hexagonal TaVGaC (No. 187); ML-r²SCAN; wavelength (dip in reflectance): 586 nm
trigonal Hf₆Sc₂Mn₈Ru₃W (No. 156); ML-r²SCAN; wavelength (dip in reflectance): 485 nm
LaIn2Al2 (P21/m); ML-r²SCAN; wavelength (dip in reflectance): 526 nm
Ba2NiScPO3 (P4/nmm); ML-r²SCAN; wavelength (dip in reflectance): 536 nm
La5Dy8Cd2GaCu4 (Amm2); ML-r²SCAN; wavelength (dip in reflectance): 495 nm
monoclinic Y₃MgRu₂ (No. 4); ML-r²SCAN; wavelength (dip in reflectance): 445 nm
orthorhombic Sc₂PdMg (No. 38); ML-r²SCAN; wavelength (dip in reflectance): 405 nm
Ba2Y2AlGa3Si4 (I-4m2); ML-r²SCAN; wavelength (dip in reflectance): 506 nm
tetragonal NbGa₂Ir (No. 123); ML-r²SCAN; wavelength (dip in reflectance): 461 nm
Co2Si5PtRh (P-1); ML-r²SCAN; wavelength (dip in reflectance): 553 nm
orthorhombic SrAu₃Al₂ (No. 62); ML-r²SCAN; wavelength (dip in reflectance): 474 nm
orthorhombic Sr₆In₃Sn₁₃Rh₆Pb₂ (No. 69); ML-r²SCAN; wavelength (dip in reflectance): 505 nm